Ba8In2Ni2Pd7 [P6_3mc] was studied in ML-PBEsol with spin–orbit coupling, where its ρ(300 K) equals 102 μΩ-cm.